# Output of a DFT surrogate for real and hypothetical materials (not simulated directly)

NiMg2BaSr (P4/mmm, No. 123)
functional: ML-r²SCAN
free-carrier plasma frequency: 3.2 eV

Ti2BaSiP (I4mm, No. 107)
functional: ML-r²SCAN
free-carrier plasma frequency: 2.3 eV

CuBaP2 (Cmcm, No. 63)
functional: ML-r²SCAN
free-carrier plasma frequency: 4.8 eV

GaLa2Sb4 (P-4m2, No. 115)
functional: ML-r2SCAN+rVV10
free-carrier plasma frequency: 4.2 eV

BaSrMgIn (F-43m)
functional: ML-r²SCAN
free-carrier plasma frequency: 3.7 eV

Au12Pd5CdZn12Hf2 (P6/mmm, No. 191)
functional: ML-r²SCAN
free-carrier plasma frequency: 4.4 eV

AuSn2Ca18Ba8 (P-1, No. 2)
functional: ML-r²SCAN
free-carrier plasma frequency: 1.2 eV

Au6Ni (R-3m, No. 166)
functional: ML-r²SCAN
free-carrier plasma frequency: 6.2 eV

Cr3Sb (Pmmn, No. 59)
functional: ML-r²SCAN
free-carrier plasma frequency: 2.3 eV

Ni4W5Sc (Cmcm, No. 63)
functional: ML-r²SCAN
free-carrier plasma frequency: 3.5 eV

InAc5Te4 (I4/m, No. 87)
functional: ML-r2SCAN+rVV10
free-carrier plasma frequency: 3.0 eV

Sn3Se3S (Cmcm)
functional: ML-r2SCAN+rVV10
free-carrier plasma frequency: 3.2 eV

Ag2Pt (I4/mmm, No. 139)
functional: ML-r²SCAN
free-carrier plasma frequency: 7.0 eV

Au3Ag6Cu3Sr8Ba4 (P4/mmm, No. 123)
functional: ML-r²SCAN
free-carrier plasma frequency: 3.1 eV

Ca3Cu4Sn4 (C2/m)
functional: ML-r²SCAN
free-carrier plasma frequency: 4.1 eV

GaCrRh2 (P4/mmm, No. 123)
functional: ML-r²SCAN
free-carrier plasma frequency: 3.0 eV